## AuAlGeSe<sub>4</sub> (I-4)
ML-r2SCAN results
stiffness coefficient c<sub>11</sub>: 62 GPa

## Hf<sub>6</sub>Mg<sub>7</sub> (R-3m)
ML-r2SCAN results
mass per unit volume: 7.49 g/cm³